{"formula": "trirutile-type MgBi2O6", "case": "point defect N_O", "xc": "ML-r2SCAN with HSE06 band edges", "remark": "further charges may be stable", "trap level E_t − E_v (+/0) [eV]": 0.9}
{"formula": "HfTe2O6", "sg": "C2/m", "case": "point defect V_O", "xc": "ML-DD-RSH-CAM", "remark": "further charges may be stable", "trap level E_t − E_v (+/0) [eV]": 3.1}
{"formula": "SnCdAg2SeS3", "sg": "Cm", "case": "point defect Al_Sn", "xc": "ML-HSE06 hybrid DFT", "remark": "further charges may be stable", "trap level E_t − E_v (+/0) [eV]": 0.0}
{"formula": "Y4GeO8", "sg": "Pnma", "case": "Cl on O's site", "xc": "ML-r2SCAN with HSE06 band edges", "remark": "further charges may be stable", "trap level E_t − E_v (+/0) [eV]": 4.0}
{"formula": "ErPO4", "sg": "I41/amd", "case": "point defect N_O", "xc": "ML-r2SCAN with HSE06 band edges", "remark": "further charges may be stable; 4f levels left out", "trap level E_t − E_v (+/0) [eV]": 1.4}
{"formula": "TeSO", "sg": "Pbca", "case": "point defect B_O", "xc": "ML-r2SCAN with HSE06 band edges", "remark": "further charges may be stable", "trap level E_t − E_v (+/0) [eV]": 1.1}
{"formula": "zircon-type ZrSiO4", "case": "point defect Cl_O", "xc": "ML-PBE0", "remark": "further charges may be stable", "trap level E_t − E_v (+/0) [eV]": 5.7}
{"formula": "ordered Cd0.75Mg0.25S", "sg": "P-43m", "case": "point defect S_i", "xc": "ML-r2SCAN with HSE06 band edges", "remark": "further charges may be stable", "trap level E_t − E_v (+/0) [eV]": 0.6}
{"formula": "Sn2In3Al9Be2As16", "sg": "P-43m", "case": "point defect Se_As", "xc": "ML-HSE06 hybrid DFT", "remark": "further charges may be stable", "trap level E_t − E_v (+/0) [eV]": 1.6}
{"formula": "WPbSeS2", "sg": "C2", "case": "point defect Bi_Pb", "xc": "ML-r2SCAN+rVV10 with HSE06 band edges", "remark": "further charges may be stable", "trap level E_t − E_v (+/0) [eV]": 1.0}
{"formula": "FeTcTiSb", "sg": "F-43m", "case": "point defect V_Sb", "xc": "ML-DD-RSH-CAM", "remark": "further charges may be stable", "trap level E_t − E_v (+/0) [eV]": 0.3}
{"formula": "InP", "sg": "P63mc", "case": "Si on In's site", "xc": "ML-r2SCAN+rVV10 with HSE06 band edges", "remark": "further charges may be stable", "trap level E_t − E_v (+/0) [eV]": 1.5}
{"formula": "ordered MgBr0.5Cl1.5", "sg": "R-3m", "case": "point defect N_Mg", "xc": "ML-r2SCAN+rVV10 with HSE06 band edges", "remark": "further charges may be stable", "trap level E_t − E_v (+/0) [eV]": 2.0}
{"formula": "TlZn2AgS4", "sg": "I-42m", "case": "point defect Zn_Ag", "xc": "ML-r2SCAN with HSE06 band edges", "remark": "further charges may be stable", "trap level E_t − E_v (+/0) [eV]": 1.5}
{"formula": "Ge2HfO6", "sg": "C2221", "case": "point defect Sb_Ge", "xc": "ML-r2SCAN with HSE06 band edges", "remark": "further charges may be stable", "trap level E_t − E_v (+/0) [eV]": 3.8}
{"formula": "BiCa2F", "sg": "P21/c", "case": "point defect Pt_Ca", "xc": "ML-r2SCAN+rVV10 with HSE06 band edges", "remark": "further charges may be stable", "trap level E_t − E_v (+/0) [eV]": 0.1}
{"formula": "ordered InSb0.5P0.5", "sg": "P-4m2", "case": "point defect P_In", "xc": "ML-r2SCAN+rVV10 with HSE06 band edges", "remark": "further charges may be stable", "trap level E_t − E_v (+/0) [eV]": 0.4}
{"formula": "Ca3AlP3", "sg": "Pnma", "case": "V on Al's site", "xc": "ML-HSE06 hybrid DFT", "remark": "further charges may be stable", "trap level E_t − E_v (+/0) [eV]": 0.3}
{"formula": "TaInMg2N4", "sg": "Pmn21", "case": "point defect V_N", "xc": "ML-r2SCAN with HSE06 band edges", "remark": "further charges may be stable", "trap level E_t − E_v (+/0) [eV]": 2.9}
{"formula": "TaLuO4", "sg": "C2/c", "case": "point defect Nb_Lu", "xc": "ML-HSE06 hybrid DFT", "remark": "further charges may be stable", "trap level E_t − E_v (+/0) [eV]": 4.2}
{"formula": "ordered Cd0.5Zn0.5S", "sg": "Pna21", "case": "point defect Sn_Zn", "xc": "ML-r2SCAN with HSE06 band edges", "remark": "further charges may be stable", "trap level E_t − E_v (+/0) [eV]": 1.8}
{"formula": "GaScCO", "sg": "P63mc", "case": "point defect Zr_Sc", "xc": "ML-r2SCAN with HSE06 band edges", "remark": "further charges may be stable", "trap level E_t − E_v (+/0) [eV]": 2.2}
{"formula": "Ti4BaO9", "sg": "Pmmn", "case": "point defect Nb_Ti", "xc": "ML-r2SCAN with HSE06 band edges", "remark": "further charges may be stable", "trap level E_t − E_v (+/0) [eV]": 3.9}
{"formula": "SeO3", "sg": "R-3c", "case": "point defect Cl_Se", "xc": "ML-r2SCAN with HSE06 band edges", "remark": "further charges may be stable", "trap level E_t − E_v (+/0) [eV]": 1.9}